compound & space group & method & result \\
\hline
barium calcium oxide Ba$_{3}$Ca$_{2}$O$_{5}$ & P4, No. 75 & ML-DFT (r2SCAN) & electronic contribution to the dielectric constant from r2SCAN 3.9 \\
Al$_{2}$SbP & Cm, No. 8 & ML-r2SCAN and r2SCAN+rVV10 & electronic dielectric constant 9 \\
Zn4GePtO8 & P1 & ML-DFT (r2SCAN) & electronic contribution to the dielectric constant from r2SCAN 4.7 \\
trisilicon tetranitride & P31c, No. 159 & ML-DFT (r2SCAN) & electronic contribution to the dielectric constant from r2SCAN 4.0 \\
LiInSe2 & Pna21 & ML-DFT (r2SCAN) & electronic dielectric constant 5.2 \\
Ag$_{2}$Te$_{3}$O$_{8}$ & P$\bar{1}$, No. 2 & ML-hybrid DFT (HSE06) & electronic dielectric constant 4.4 \\
diopside-type CaMgGe$_{2}$O$_{6}$ & - & ML-r2SCAN+U and HSE06 & electronic dielectric constant 3.1 \\
copper chromium sulfide CuCr$_{3}$S$_{5}$ & Pna2$_{1}$, No. 33 & ML-DFT (r2SCAN) & electronic contribution to the dielectric constant from r2SCAN 12 \\
K2CrMoBr4F6 & C2/c & ML-hybrid DFT (HSE06) & electronic dielectric constant 2.8 \\
K$_{2}$ZrZn$_{9}$Si$_{3}$Se$_{3}$O$_{15}$ & I$\bar{4}$, No. 82 & ML-DFT (r2SCAN) & electronic contribution to the dielectric constant from r2SCAN 3.5 \\
LiCu2B2H9 & P1 & ML-DFT (r2SCAN) & electronic contribution to the dielectric constant from r2SCAN 3.3 \\
SrLa2S2F4 & I4/mmm & ML-DFT (r2SCAN) & electronic dielectric constant 4.2 \\
K2BaO2 & P-1 & ML-DFT (r2SCAN) & electronic dielectric constant 3.1 \\
barium bismuth oxide Ba$_{5}$Bi$_{2}$O$_{2}$ & P4/mmm, No. 123 & ML-hybrid DFT (HSE06) & electronic dielectric constant 7.9 \\
Cs2MgBeB2O6 & P213 & ML-DFT (r2SCAN) & electronic dielectric constant 2.6 \\
AcAl$_{3}$Cd$_{3}$Bi$_{2}$Te$_{3}$ & Pca2$_{1}$, No. 29 & ML-DFT (r2SCAN) & electronic contribution to the dielectric constant from r2SCAN 13 \\
MgSeO3 & R3m & ML-DFT (r2SCAN) & electronic dielectric constant 3.2 \\
potassium silver neptunium sulfide KAgNpS$_{3}$ & Cmcm, No. 63 & ML-DFT (r2SCAN) & electronic contribution to the dielectric constant from r2SCAN 6.0 \\
double perovskite Ba$_{2}$LuRuO$_{6}$ & - & ML-hybrid DFT (HSE06) & electronic dielectric constant 5.2 \\
lithium indium fluoride Li$_{3}$InF$_{6}$ & P4$_{2}$/mcm, No. 132 & ML-DFT (r2SCAN) & electronic contribution to the dielectric constant from r2SCAN 2.1 \\
Cd$_{2}$Bi$_{2}$Sb$_{2}$At$_{2}$O$_{9}$ & P2, No. 3 & ML-r2SCAN and r2SCAN+rVV10 & electronic dielectric constant 5.5 \\
C$_{15}$H$_{18}$Br$_{3}$ClO$_{3}$ & C2, No. 5 & ML-hybrid DFT (HSE06) & electronic dielectric constant 2.7 \\
C$_{7}$H$_{9}$NO$_{2}$ & P$\bar{1}$, No. 2 & ML-DFT (r2SCAN) & electronic contribution to the dielectric constant from r2SCAN 2.8 \\
Ba$_{2}$Gd$_{2}$Si$_{4}$O$_{13}$ & C2/c, No. 15 & ML-hybrid DFT (HSE06) & electronic dielectric constant 3.0 \\
CdGaSbSe & Ibam, No. 72 & ML-hybrid DFT (HSE06) & electronic dielectric constant 10 \\
SrSb$_{3}$S$_{3}$Br$_{5}$ & P1, No. 1 & ML-hybrid DFT (HSE06) & electronic dielectric constant 5.6 \\
La$_{6}$Tl$_{4}$Ge$_{11}$Se$_{12}$S$_{3}$ & P6$_{3}$, No. 173 & ML-r2SCAN and r2SCAN+rVV10 & electronic dielectric constant 10 \\
Cu$_{2}$Ge$_{2}$O$_{5}$ & Cc, No. 9 & ML-DFT (r2SCAN) & electronic contribution to the dielectric constant from r2SCAN 4.4 \\
potassium sodium uranium selenide K$_{2}$NaUSe$_{4}$ & P2/m, No. 10 & ML-DFT (r2SCAN) & electronic contribution to the dielectric constant from r2SCAN 5.3 \\
lutetium platinum antimonide LuPtSb & F$\bar{4}$3m, No. 216 & ML-hybrid DFT (HSE06) & electronic dielectric constant 16 \\
zinc platinum oxide Zn$_{2}$PtO$_{4}$ & Cm, No. 8 & ML-DFT (r2SCAN) & electronic contribution to the dielectric constant from r2SCAN 5.9 \\
Ca$_{2}$Mo$_{2}$Pt$_{2}$S$_{8}$O$_{3}$ & P2$_{1}$, No. 4 & ML-hybrid DFT (HSE06) & electronic dielectric constant 6.7 \\